Zr3Pd2Zn (P4mm, no. 99)
functional: ML-DFT (r2SCAN)
bulk elastic modulus: 133 GPa

BaSrBiInO6 (P42/nnm)
functional: ML-DFT (r2SCAN)
bulk elastic modulus: 133 GPa